Q: What does ML-r2SCAN+rVV10 give for the 1L-ZrNCl/Cu(110) interface?
A: The Wad (unrelaxed) is 0.51 J m⁻².

Task: estimate the ML-r2SCAN+rVV10 result for the 1L-phosphorene/AuAl2(111) interface.
Answer: Wad (unrelaxed) 1.03 J m⁻²

Q: What does ML-r2SCAN+rVV10 give for the 1L-HfSe2/ZrSiS interface?
A: The Wad (unrelaxed) is 0.27 J m⁻².

Task: estimate the ML-r2SCAN+rVV10 result for the 1L-BiOI/In(001) interface.
Answer: Wad (unrelaxed) 0.30 J m⁻²

Q: What does ML-r2SCAN+rVV10 give for the 1L-WS2/HfTe2 interface?
A: The Wad (unrelaxed) is 0.26 J m⁻².

Task: estimate the ML-r2SCAN+rVV10 result for the 1L-ZrNCl/Bi(0001) interface.
Answer: Wad (unrelaxed) 0.21 J m⁻²

Task: estimate the ML-r2SCAN+rVV10 result for the 1L-PbI2/NbN(100) interface.
Answer: Wad (unrelaxed) 1.02 J m⁻²

Task: estimate the ML-r2SCAN+rVV10 result for monolayer BiOBr on Ti2CCl2.
Answer: Wad (unrelaxed) 0.23 J m⁻²

Task: estimate the ML-r2SCAN+rVV10 result for the 1L-PdS2/TiSe2 interface.
Answer: Wad (unrelaxed) 0.28 J m⁻²

Task: estimate the ML-r2SCAN+rVV10 result for the 1L-SnSe2/Os(0001) interface.
Answer: Wad (unrelaxed) 5.05 J m⁻²

Task: estimate the ML-r2SCAN+rVV10 result for the 1L-arsenene/PtTe interface.
Answer: Wad (unrelaxed) 0.32 J m⁻²

Task: estimate the ML-r2SCAN+rVV10 result for the 1L-SnO/CuZn(110) interface.
Answer: Wad (unrelaxed) 0.91 J m⁻²